| crystal | space group | theory | bulk modulus B [GPa] |
|---|---|---|---|
| TiAgSi2 | P4/nmm | ML-DFT-r2SCAN | 126 |
| hexagonal Ho₃Zr₂Al₄ | P6₃/mcm, #193 | ML-DFT-r2SCAN | 78 |
| orthorhombic ZrFeO₃ | Pnma, #62 | ML-r²SCAN+U+rVV10 | 199 |
| monoclinic B₂Te₄O₁₁ | C2/c, #15 | ML-DFT-r2SCAN | 42.2 |